Values estimated by a neural network (not simulated directly).

## B1 H20 Na1 O4 Si8 [#18]
ML-r2SCAN+rVV10 results
electron effective mass: 1.67 mₑ

## Ca4 P4 Sn1 [#148]
ML-DFT-r2SCAN results
electron effective mass: 0.70 mₑ

## Mg3Nb2O8 [Cmce]
ML-DFT-r2SCAN results
electron effective mass: 4.1 mₑ

## Ca2Sn2O5Cl2 [I4/mmm]
ML-r2SCAN+rVV10 results
electron effective mass: 0.40 mₑ

## Ga1 Mo1 O4 [#15]
ML-r2SCAN+U results
electron effective mass: 2.70 mₑ

## Li2 Se3 Sn2 [#2]
ML-DFT-r2SCAN results
electron effective mass: 0.35 mₑ

## LaAuSnTe3 [P21/m]
ML-r2SCAN+rVV10 results
electron effective mass: 0.39 mₑ

## Al1 Au1 Hg1 Mg1 O4 [#10]
ML-r2SCAN+rVV10 results
electron effective mass: 0.52 mₑ